A fitted model's guesses for materials that may not exist.

[ML-HSE] CaMnBeP2 (P3m1): predicted bandgap = 1.31 eV
[ML-HSE] SbSCl (R3m): predicted bandgap = 1.94 eV
[ML-HSE] Li3ScTi4Co2Ni3Ru5 (P1): predicted bandgap = 0.00 eV
[ML-HSE] AgCrN2 (P-6m2): predicted bandgap = 0.00 eV
[ML-HSE] mazorite (Ba3P2O8): predicted bandgap = 7.13 eV
[ML-HSE] Cu3Hg3Be3Tl2BTe12 (P-1): predicted bandgap = 0.96 eV
[ML-HSE] CHAgO2 (C2/m): predicted bandgap = 3.86 eV
[ML-HSE] FePt2TaO8 (Immm): predicted bandgap = 1.94 eV
[ML-G0W0 with spin-orbit coupling] Ge3Mo2WO12 (Cmmm): predicted bandgap = 1.27 eV
[ML-HSE] C13H21NO2 (P-1): predicted bandgap = 5.08 eV
[ML-HSE] Gd4N2SeS2 (C2/m): predicted bandgap = 2.05 eV
[ML-HSE] NaSrBr3 (R-3): predicted bandgap = 5.74 eV
[ML-HSE] AgBi2NbTe2O10 (P-1): predicted bandgap = 3.41 eV
[ML-G0W0 with spin-orbit coupling] Ba(N3)2 (P2_1/m): predicted bandgap = 6.70 eV
[ML-HSE] C14H18I2N2 (P2_1/c): predicted bandgap = 3.44 eV
[ML-HSE] Li3Mg2H11OsPd (Pnma): predicted bandgap = 3.53 eV
[ML-HSE] Gd23Zn6MoO48 (Pm): predicted bandgap = 1.82 eV
[ML-HSE] C26H38Zn6S2 (P-1): predicted bandgap = 4.11 eV
[ML-evGW0] LaBiO2Te (I4mm): predicted bandgap = 1.58 eV
[ML-HSE] ordered Rb0.2Cs0.8H (C2/m): predicted bandgap = 3.35 eV
[ML-PBE0] Ba4Ra2Sr3O9 (P-1): predicted bandgap = 4.35 eV
[ML-GW (G0W0@r²SCAN)] AgInMo2O8 (I-4): predicted bandgap = 2.99 eV
[ML-DD-RSH-CAM] ZnAlPS (Pmn2_1): predicted bandgap = 3.42 eV
[ML-HSE] FeV3O(PO4)3 (P2_1/m): predicted bandgap = 1.73 eV
[ML-HSE] ZnSbF5 (C2/c): predicted bandgap = 5.67 eV
[ML-PBE0] K2ErAlO4 (I-4) (remark: 4f levels left out): predicted bandgap = 5.72 eV
[ML-HSE] ordered HgS0.75Se0.25 (Pmn2_1): predicted bandgap = 0.19 eV
[ML-HSE] Ca2LuSbO6 (P21/c): predicted bandgap = 5.68 eV
[ML-HSEsol] Mg13GaTe7Zn7 (R3): predicted bandgap = 0.22 eV
[ML-HSE] TaSb4S6Cl5 (P-1): predicted bandgap = 2.24 eV
[ML-QSGW] Ba5Zr2N6 (P-1): predicted bandgap = 3.07 eV
[ML-HSE] InCu2ScO2S2 (P4mm): predicted bandgap = 1.54 eV